Estimates, from a fitted model

# ML-estimated bulk modulus [GPa]; ML-estimated hardness [GPa]
Au0.6Pd0.4Te2: 49.7, 1.58
Sr2Mn3O8: 128, 8.3
tetragonal TiRhAu2 (#123): 190, 3.03
CaP12Co4: 145, 12.7
Tl2S3: 23.9, 0.63
Ca3BPO3: 67, 5.8
Sr4PrB3O10: 84, 5.9
PdFeO2: 180, 7.2
Ni15Ge4: 191, 4.00
SbPbF7: 38.1, 1.42
hexagonal CaOs4 (#194): 244, 8.5
Ba2Ir6S11: 102, 6.0
Cs2BaMo2O8: 30.7, 2.34
Ni4Sb9.56Sn2.44: 81, 4.11
HoIr4B4: 264, 14.0
BaCe0.79Y0.21O2.925: 106, 6.6